ScCu2Ga/Si(110), with B segregated at the interface | ML-r²SCAN | interface energy 0.41 J/m²
TiCr2 on CdS(0001) | ML-r²SCAN | interface energy -0.34 J/m²
NiAs/GaAs(001) | ML-r²SCAN | interface energy 1.00 J/m²
NbB/InP(110) | ML-r²SCAN | interface energy 1.29 J/m²